Estimates, from a fitted model

Each compound, then its ML-estimated volume per atom [Å³]
C2Se3N4O4 = 16.33
Li3Pr0.8Ce0.2Bi2 = 23.5
AsH5Ru2C6S2 = 13.60
bismuth arsenide (BiAs) = 28.1
B2CsFLi6O6 = 11.30
HgI4Rb2 = 46.1
I4LiRh = 31.4
CIrTe2 = 22.6